Calculated results with some random noise added

Calculations on a nearest-neighbor pair of a vacant Al site and Ca replacing an Al atom in alpha-Al2O3 with approximate HSE06 (remark: Ca_Al–v_Al(-1) can rearrange into a lower defect; Ca_Al–v_Al can rearrange into a lower defect; v_Al can rearrange into a lower defect) yield an association energy for Ca_Al(-1) + v_Al(0) → Ca_Al–v_Al(-1) of 1.14 eV.
Calculations on Be on Si's site next to Cl on C's site in 4H-SiC (space group P63mc) with approximate HSE06 yield a binding energy in the neutral charge state of 7.31 eV.
Calculations on Cd on Ga's site next to Fe on Ga's site in wurtzite GaN with approximate HSE06 yield a fixed-charge binding energy for Cd_Ga(0) + Fe_Ga(0) → Cd_Ga–Fe_Ga(0) of 0.6 eV.
With approximate HSE06, we obtain for a vacant O site adjacent to Li at a site normally held by Ga in β-Ga2O3 a E_B (neutral) of 5.4 eV.
Calculations on Al on Ge's site next to N on O's site in alpha-quartz GeO2 (space group P3121) with approximate HSE06 (remark: Al_Ge–N_O(+2) has rearranged away from the named sites; the host may rearrange around Al_Ge–N_O(+2); the host may rearrange around N_O(+2)) yield an association energy for Al_Ge(0) + N_O(+2) → Al_Ge–N_O(+2) of 2.02 eV.
Calculations on the La_Hf substitutional defect with the Ti-on-Hf substitution as its nearest neighbour in Hf0.5Zr0.5O2 in hafnia's polar orthorhombic form, with Hf and Zr in alternate (001) planes with approximate HSE06 yield a binding energy (positive if they attract) (La_Hf(-1) + Ti_Hf(-2) → La_Hf–Ti_Hf(-3)) of -0.12 eV.
With approximate HSE06, we obtain for the 1NN complex of N substituting for O with Al occupying one Hf site in polar orthorhombic HfO2 a pair binding energy (Al_Hf(-1) + N_O(+2) → Al_Hf–N_O(+1)) of 2.28 eV.
With approximate HSE06, we obtain for substitutional N on the O sublattice paired with N replacing an O atom in zircon (ZrSiO4) a pair binding energy at total charge -2 of 0.2 eV.
Calculations on the B_Al-Y_Al pair in wurtzite AlN with approximate HSE06 yield a binding energy in the neutral charge state of 0.38 eV.
Calculations on the C_Si-Te_Si complex in diamond cubic Si with approximate HSE06 yield a pair binding energy at total charge +1 of 0.14 eV.
With approximate HSE06, we obtain for Y at a site normally held by Ti in the first coordination shell of an interstitial H atom in anatase (TiO2) a binding energy of the pair in charge state 0 of 0.87 eV.
Calculations on substitutional Ge on the C sublattice beside B at a C site in diamond with approximate HSE06 yield a binding energy with the Fermi level at the valence band's top of 1.15 eV.
With approximate HSE06, we obtain for a complex of S on the P site and interstitial H in zinc-blende GaP a binding energy at E_F = the conduction band's bottom of 1.1 eV.
With approximate HSE06, we obtain for the 1NN complex of a vacancy on the In sublattice with the F_O substitutional defect in bixbyite In2O3 a binding energy in the neutral charge state of 1.35 eV.
Calculations on one C atom in place of a host O atom paired with a single Li interstitial at nearest-neighbour distance in α-quartz SiO2 with approximate HSE06 (remark: the host may rearrange around C_O–Li_i(+3); C_O–Li_i(+3) may not be converged) yield a pair binding energy (C_O(+2) + Li_i(+1) → C_O–Li_i(+3)) of -1.55 eV.
Calculations on F on the O sublattice adjacent to the Sc-on-Mg substitution in rock-salt MgO with approximate HSE06 yield a binding energy evaluated at mid-gap of -0.77 eV.